Surrogate-model predictions for possibly hypothetical materials.

Ba2PbO4(001)/CuGaO2(01-12) by ML-r2SCAN+rVV10 with HSE06 band edges -> valence offset (film less substrate) -1.5 eV
LuNbO4(110)/YOF(0001) by ML-r2SCAN+rVV10 with HSE06 band edges -> valence offset (film less substrate) 0.6 eV
CaCl2(010)/GeSb2Te4(0001) by ML-r2SCAN+rVV10 with HSE06 band edges -> valence offset (film less substrate) -3.9 eV
tetragonal GeO2(100)/hexagonal Si3N4(0001), lattice match 2 by ML-r2SCAN+rVV10 with HSE06 band edges -> valence offset (film less substrate) -2.5 eV
LaCuO2(01-12)/ScAlCO(01-12) by ML-r2SCAN+rVV10 with HSE06 band edges -> valence offset (film less substrate) -2.4 eV
MgO(100)/ZnO(11-20), lattice match 2 by ML-r2SCAN+rVV10 with HSE06 band edges -> valence offset (film less substrate) -0.3 eV
cubic SrZrO3(100)/GaP(100), lattice match 2 by ML-r2SCAN+rVV10 with HSE06 band edges -> valence offset (film less substrate) -1.9 eV
MgTiO3(0001)/Ag2ZnSnS4(001) by ML-r2SCAN+rVV10 with HSE06 band edges -> valence offset (film less substrate) -1.8 eV
NiO(100)/PdP2O6(010) by ML-r2SCAN+rVV10 with HSE06 band edges -> valence offset (film less substrate) 1.4 eV
BaF2(111)/CaMg2Sb2(0001), lattice match 2 by ML-r2SCAN+rVV10 with HSE06 band edges -> valence offset (film less substrate) -6.5 eV
F-43m BN(110) on Fm-3m SrS(100) by ML-r2SCAN+rVV10 with HSE06 band edges -> valence offset (film less substrate) -2.0 eV
Pn-3m Cu2O(111) on P-3m1 HfSe2(0001) by ML-r2SCAN+rVV10 with HSE06 band edges -> valence offset (film less substrate) 0.0 eV
NaF(100)/Y3TaO7(100) by ML-r2SCAN+rVV10 with HSE06 band edges -> valence offset (film less substrate) -3.1 eV
SiC(111)A (F-43m)/InPO4(011) by ML-r2SCAN+rVV10 with HSE06 band edges -> valence offset (film less substrate) 1.7 eV
P212121 GeF2(100) on P3221 SiO2(10-11), fit 2 by ML-r2SCAN+rVV10 with HSE06 band edges -> valence offset (film less substrate) 2.6 eV
Cs2S(001)/Ag2ZnSnS4(001) by ML-r2SCAN+rVV10 with HSE06 band edges -> valence offset (film less substrate) 0.2 eV
LaNbO4(110)/rhombohedral Al2O3(11-23) by ML-r2SCAN+rVV10 with HSE06 band edges -> valence offset (film less substrate) 0.0 eV
Pnma GeSe(100) on I4/mmm Ca2ZnN2(110) by ML-r2SCAN+rVV10 with HSE06 band edges -> valence offset (film less substrate) 0.7 eV
trigonal SiO2(10-11)/Sb2S3(100) by ML-r2SCAN+rVV10 with HSE06 band edges -> valence offset (film less substrate) -3.3 eV
LiF(100)/InS(101) by ML-r2SCAN+rVV10 with HSE06 band edges -> valence offset (film less substrate) -4.8 eV
Ge(100)/RbTbSe2(11-20), lattice match 4 by ML-r2SCAN+rVV10 with HSE06 band edges (remark: 4f levels left out) -> valence offset (film less substrate) 1.8 eV
PtGeSe(010)/Ca2GeO4(010) by ML-r2SCAN+rVV10 with HSE06 band edges -> valence offset (film less substrate) 2.2 eV
KN3(100)/CaIr2P2(10-10) by ML-r2SCAN+rVV10 with HSE06 band edges -> valence offset (film less substrate) -3.2 eV
I4/mmm Sr2TiO4(001) on I4/mmm Ba2SnO4(001) by ML-r2SCAN+rVV10 with HSE06 band edges -> valence offset (film less substrate) 0.3 eV